Task: estimate the ML-r²SCAN+rVV10 result for the (0001) face of trigonal Ir$_2$BiTe$_3$ [No. 164].
Answer: WF 4.46 eV

Q: What does ML-r²SCAN+rVV10 with HSE06 band edges give for Ti$_3$SiC$_2$(0001) [P6$_3$/mmc] on a CdCl$_2$(0001) [R$\bar{3}$m] substrate (remark: this method failed a lab check)?
A: The Schottky barrier Φ$_n$ is 0.53 eV.

Q: What does an ML model of a dielectric-dependent hybrid + spin-orbit coupling give for the NaNbO$_3$–YScO$_3$ heterointerface (substrate: SrTiO$_3$(001)) (remark: this method failed a lab check)?
A: The valence band offset (NaNbO$_3$ relative to YScO$_3$) is -0.09 eV.

Q: What does ML-r²SCAN with hybrid band edges give for GaN with an a-Hf$_2$Ga$_2$O$_7$ overlayer (remark: a learned potential made the glass; this method failed a lab check)?
A: The electron injection barrier is 1.36 eV.

Task: estimate the ML-r2SCAN meta-GGA result for a neutral missing aluminum atom in TaGa$_{13}$Pd$_2$Al$_4$ [#12] (Al-rich conditions).
Answer: formation energy 0.50 eV

Task: estimate the ML-HSE06 on a learned potential's paths result for radium vacancy diffusion in RaGeO$_3$ [#19] (ion charge: 2, path: the easiest).
Answer: diffusion energy barrier 0.84 eV

Q: What does ML-HSE06 hybrid DFT give for orthorhombic Cs2BaZrRh3S7 [Fmmm]?
A: The estimated band gap is 0.17 eV.

Task: estimate the ML-r2SCAN meta-GGA result for the (12$\bar{3}$2) surface plane of LaInGe$_2$Te$_4$ [#166].
Answer: surface energy σ 0.22 J m-2

Q: What does ML-r2SCAN meta-GGA give for HfZrB$_3$ [#63]?
A: The bulk modulus is 228 GPa.

Q: What does ML-r2SCAN meta-GGA give for the (0 1 1) surface plane of MgPdIn$_2$ [#63]?
A: The surface energy σ is 0.81 J m-2.

Task: estimate the ML-r²SCAN+rVV10 result for P63/mmc NiSb(10-10) on Fm-3m Ir(100) (remark: this method failed a lab check).
Answer: work of interfacial separation 3.15 J m-2

Task: estimate the ML-r²SCAN+U result for Tl2PtIrO8 [Cmmm].
Answer: ΔE$_f$ -0.73 eV/atom

Task: estimate the ML-r2SCAN meta-GGA result for Hf$_6$Fe$_7$ [#166].
Answer: elastic shear modulus 78 GPa

Q: What does ML-HSE06 + spin-orbit coupling give for the Si$_{1-x}$Ge$_x$ (x = 0.90625)–Si$_{1-x}$Ge$_x$ (x = 0.46875) heterointerface (substrate: GaP(001)) (remark: this method failed a lab check)?
A: The conduction band offset (Si$_{0.53125}$Ge$_{0.46875}$ relative to Si$_{0.09375}$Ge$_{0.90625}$) is -0.16 eV.

Task: estimate the ML-r2SCAN meta-GGA result for Ba$_4$Sr$_8$In$_3$N$_2$O [#156].
Answer: estimated band gap 0.00 eV

Q: What does ML-r2SCAN meta-GGA give for Cu$_3$Ni$_6$Bi$_2$Pt [#123]?
A: The ΔE$_f$ is 0.07 eV/atom.

Task: estimate the ML-r2SCAN meta-GGA result for Nb10Si3C3 [Fmm2].
Answer: ΔE$_f$ -0.63 eV/atom

Task: estimate the ML-r²SCAN+rVV10 result for TaMn$_4$VSe$_4$S$_4$ [#5].
Answer: estimated band gap 0.48 eV

Task: estimate the ML-HSE06 hybrid DFT result for the (11-20) surface of Ca2Al2Se5 [P-3m1] (from the bulk band edges).
Answer: ionisation energy 5.24 eV

Task: estimate the ML-r2SCAN meta-GGA result for La$_4$AuAl$_{12}$ [#229].
Answer: elastic shear modulus 55 GPa

Task: estimate the ML-r²SCAN+rVV10 on a learned potential's paths result for S migration by the interstitial mechanism in YBiSc2S6 [R3] (path: the easiest).
Answer: diffusion energy barrier 0.63 eV

Q: What does ML-r2SCAN meta-GGA give for the (1 1 0) surface plane of Yb$_2$V$_3$CrNi$_4$Rh [#63]?
A: The surface energy σ is 1.96 J m-2.

Task: estimate the ML-r²SCAN+rVV10 with HSE06 band edges result for a carbon-for-phosphorus substitution in CuIn$_3$P$_2$Te$_2$ [#115] (remark: further charges may be stable).
Answer: acceptor ionization energy (-1/0) 0.01 eV

Q: What does ML-r²SCAN+U give for Na$_2$SnLa$_2$O$_6$ [#2]?
A: The estimated band gap is 3.66 eV.